ML-DFT-r2SCAN gives Sr2Ag3Au in Cm an rms band velocity at the Fermi level of 7.57 ×10⁵ m/s.
ML-DFT-r2SCAN gives Pb2AsPtO6 in Fm-3m an rms band velocity at the Fermi level of 3.93 ×10⁵ m/s.
ML-DFT-r2SCAN gives Al2 Sn2 Y3 in Immm an rms band velocity at the Fermi level of 4.24 ×10⁵ m/s.
ML-DFT-r2SCAN gives Ti3FeNi4 in C2/m an rms band velocity at the Fermi level of 2.77 ×10⁵ m/s.
ML-DFT-r2SCAN predicts that Ga1 Mo7 in Pmmm has an rms band velocity at the Fermi level of 4.95 ×10⁵ m/s.
ML-DFT-r2SCAN gives Pt2AlGe in Fmmm an rms band velocity at the Fermi level of 8.1 ×10⁵ m/s.
ML-DFT-r2SCAN gives In1 Rh1 Sc1 in P$\bar{6}$2m an rms band velocity at the Fermi level of 3.40 ×10⁵ m/s.
ML-DFT-r2SCAN predicts that Co4 Ge2 Zr3 in P$\bar{6}$2m has an rms band velocity at the Fermi level of 2.25 ×10⁵ m/s.
ML-DFT-r2SCAN predicts that Au2 C2 Si3 in Cmcm has an rms band velocity at the Fermi level of 6.49 ×10⁵ m/s.
ML-DFT-r2SCAN predicts that Ni4 Rh1 Y1 in Cmmm has an rms band velocity at the Fermi level of 3.42 ×10⁵ m/s.
ML-DFT-r2SCAN gives Sc3Pt2Sn3 in P-62m an rms band velocity at the Fermi level of 5.64 ×10⁵ m/s.
ML-DFT-r2SCAN gives Fe4 Hg4 Y1 in P4$_{2}$/n an rms band velocity at the Fermi level of 3.45 ×10⁵ m/s.
ML-DFT-r2SCAN predicts that W2IrZn8 in Cmmm has an rms band velocity at the Fermi level of 5.06 ×10⁵ m/s.
ML-DFT-r2SCAN gives Hf5 Pt4 Zn1 in P4/mmm an rms band velocity at the Fermi level of 5.11 ×10⁵ m/s.
ML-DFT-r2SCAN predicts that Cu2 Si2 Sr1 in P2$_{1}$/m has an rms band velocity at the Fermi level of 7.04 ×10⁵ m/s.
ML-DFT-r2SCAN predicts that Hf1 Zn6 Zr2 in P6/mmm has an rms band velocity at the Fermi level of 4.32 ×10⁵ m/s.
ML-r²SCAN+rVV10 predicts that In1 Mg2 Sb2 Tl1 in Cmcm has an rms band velocity at the Fermi level of 6.18 ×10⁵ m/s.
ML-DFT-r2SCAN predicts that Ag9 Al4 Ga2 Y1 in I4/mmm has an rms band velocity at the Fermi level of 7.65 ×10⁵ m/s.
ML-DFT-r2SCAN predicts that Ag6 Al8 Ca3 Co2 La1 in R3m has an rms band velocity at the Fermi level of 3.44 ×10⁵ m/s.
ML-DFT-r2SCAN predicts that Ir1 Ni2 W1 in I$\bar{4}$m2 has an rms band velocity at the Fermi level of 4.12 ×10⁵ m/s.
ML-DFT-r2SCAN predicts that Ca2Fe6As5 in Pmmm has an rms band velocity at the Fermi level of 2.09 ×10⁵ m/s.
ML-DFT-r2SCAN predicts that Au9 Hf1 Mg4 Ti2 in Cmmm has an rms band velocity at the Fermi level of 5.11 ×10⁵ m/s.
ML-DFT-r2SCAN gives La2 Ru2 Sn1 in C2/c an rms band velocity at the Fermi level of 2.99 ×10⁵ m/s.
ML-DFT-r2SCAN predicts that Au14 Ca1 Zn1 in P4/mmm has an rms band velocity at the Fermi level of 9.4 ×10⁵ m/s.